Calculated results with some random noise added

According to approximate HSE06, N substituting for O paired with Sc on the Hf site in HfO2 (Pca21) has an energy gain upon N_O(+4) + Sc_Hf(-1) → N_O–Sc_Hf(+3) of 1.6 eV.

At the approximate HSE06 level, Ga substituting for Si paired with an extra, interstitial O atom in 4H-SiC shows a binding energy (positive if they attract) (between neutral defects) of 1.49 eV.